Estimates, from a fitted model

For each compound: ML-estimated Debye temperature Θ_D [K]; ML-estimated atomic volume Ω [Å³]
Sr2V3As2O2, 313, 16.70
V3Fe, 514, 12.88
RhAl4LaGe2, 372, 19.03
Sr3Cr2Ge3O12, 510, 12.60
Ir0.94Pt0.06Te2, 201, 23.7
WGeRh2, 291, 14.02
Nb0.26Zr0.74, 186, 21.8
cubic Pd7Yb6P16 (Fm-3m, No. 225), 283, 17.24
ZrVTi, 233, 18.31
BiY2, 224, 28.8
ZrSi4Ir3, 355, 14.40
tetragonal Ba2Cu2NiTe2O2 (I4/mmm, No. 139), 195, 20.2
PtGa2Y, 297, 18.37
ZrPS, 438, 17.52
Fd-3m Gd2Zr0.5Ti1.5O7, 512, 12.35
BiS (bismuth monosulfide), 165, 26.7
LaCu0.291Ag0.679Sb2, 248, 26.0
Fe2SrS3, 269, 20.5
KNi0.58Co1.42Sb2, 204, 22.7
SbW5Ni2, 305, 14.85
Gd2Si3Pd, 347, 19.55
SiNi2S4, 388, 16.51
Zr9F11, 356, 15.01
La3Sn13Pt4, 216, 24.1